Estimates, from a fitted model

# ML-estimated bandgap [electron volts]
Pt0.9506V0.0194S2 0.89
SrP1.6Nb0.4H6O9 4.68
SmH3 2.48
Lu2CS2O2 3.12
In0.2Ga1.8MgSe4 2.79
ZrP1.94V0.06O7 3.81
Sb3NiO7 2.66
Mn2Se7P2 2.22
As2Te2.95Se0.05 0.67
Bi7O5F2.75H8.25 1.95
Cs4PdBi2Cl12 1.86
Lu0.88Yb0.12PO4 7.77
Sr1.714Mg0.01H2.447Cl 3.58
Cu5H6IN3O2 2.24
TcI4 0.91
K0.92Cs0.08NdO2 4.95